Machine-learning estimates, not calculations

Crystal  Theory  Remark  Work of separation [J/m²]
CaCO$_{3}$(10$\bar{1}$4)/Ag(111) interface  estimated r2SCAN+rVV10  this method failed a lab check: a work of adhesion's change between two substrates  0.53
hexagonal Nd(0001)/B1 LuN(100) junction  estimated r2SCAN+rVV10  this method failed a lab check: work of separation  1.61
cubic LaRu$_{2}$(111)/tetragonal CoPt(001) junction  estimated r2SCAN+rVV10  -  3.37
wolframite-type InNbO$_{4}$(010)/rhombohedral ZnPtF$_{6}$(01$\bar{1}$2) junction  estimated r2SCAN+rVV10  -  0.89
I4/mmm La2O2Te(103) on Fm-3m NaI(110)  estimated r2SCAN+rVV10  -  0.42
I4/mcm CoSn2(110) on R-3m PdCoO2(01-12)  estimated r2SCAN+rVV10  -  1.76
Ta$_{2}$O$_{5}$(111)/Cu(111) interface  estimated r2SCAN+rVV10  this method failed a lab check: a work of adhesion's change between two substrates  0.93
CaCu5-type ThIr$_{5}$(11$\bar{2}$1)/tetragonal Cu$_{2}$ZnGeSe$_{4}$(101) junction  estimated r2SCAN+rVV10  this method failed a lab check: work of separation  2.98
P6/mmm ZrB2(10-11) on P6/mmm ScB2(10-11)  estimated r2SCAN+rVV10  -  5.94
hexagonal Pt$_{2}$Ge(10$\bar{1}$0)/tetragonal BaMoO$_{4}$(112) junction  estimated r2SCAN+rVV10  this method failed a lab check: work of separation  0.68
N-terminated tungsten carbide-type TaN(0001)/Rh(001) interface  estimated r2SCAN+rVV10  this method has passed no lab check, and failed one on pairs that react  3.75
Pd$_{2}$Si(11$\bar{2}$1)/In(101) interface  estimated r2SCAN+rVV10  this method has passed no lab check, and failed one on pairs that react  1.82
orthorhombic SnS(100)/trigonal PtS$_{2}$(0001) junction  estimated r2SCAN+rVV10  -  0.42
Fm-3m HoS(100) on I4/mcm CuAl2(211)  estimated r2SCAN+rVV10  -  1.47
TiAl3-type NbGa$_{3}$(001)/tetragonal Ba$_{2}$ZrO$_{4}$(001) junction  estimated r2SCAN+rVV10  this method failed a lab check: work of separation  0.72
P-3m1 HfTe2(0001) on I4/m Ti4O5(100)  estimated r2SCAN+rVV10  -  1.27